Estimates for ideal, clean interfaces

ML-r2SCAN+rVV10 predicts that MnAl(001) (P4/mmm) deposited on YB₄(110) (P4/mbm) has an ideal work of separation of 3.74 J/m².

ML-r2SCAN+rVV10 gives Rh(001) on ZnTiO3(0001) (ilmenite structure) (remark: this method failed a lab check: a work of adhesion's change between two substrates) an ideal work of separation of 1.56 J/m².

ML-r2SCAN+rVV10 gives CuSe₂(101) (Pnnm) deposited on Rb₂Te(110) (Fm3̄m) (remark: this method failed a lab check: work of separation) an ideal work of separation of 0.5 J/m².

ML-r2SCAN+rVV10 predicts that P63/mmc MoSe2(0001) on Fm-3m K2PtCl6(111) has an ideal work of separation of 0.26 J/m².

ML-r2SCAN+rVV10 predicts that YAg(110) (Pm3̄m) deposited on Zr₃AlN(021) (Cmcm) has an ideal work of separation of 2.59 J/m².

ML-r2SCAN+rVV10 gives DyH₂(111) (Fm3̄m) deposited on Sr₂Ru₃O₁₀(100) (C2/m) an ideal work of separation of 3.21 J/m².

ML-r2SCAN+rVV10 gives CoAl(110) on top of BaO-terminated cubic perovskite-type BaSnO₃(001) (remark: this method failed a lab check: a work of adhesion's change between two substrates) an ideal work of separation of 0.8 J/m².

ML-r2SCAN+rVV10 gives C(111) (Fd3̄m) deposited on TlInTe₂(100) (I4/mcm) an ideal work of separation of 0.67 J/m².